Machine-learning estimates, not calculations

With ML-HSE06 hybrid DFT, we obtain for vanadium migration by the vacancy mechanism in SiC (P63mc) (4H, on C's site, paired with a vacancy of C, charge 0) a migration barrier of 4.66 eV.
Calculations on Nb substituting In and migrating via a In vacancy, q = -2 in zinc-blende InP with estimated r2SCAN yield a rate-limiting migration barrier of 1.79 eV.
Calculations on Lu_W with a neighbouring V_W in W (bcc) with estimated r2SCAN yield a long-range migration barrier of 2.08 eV.
Calculations on vacancy-mediated B diffusion in ZrN (Fm-3m) (rock-salt, on Zr's site, paired with a vacancy of Zr) with ML-predicted r2SCAN yield a migration barrier of 3.12 eV.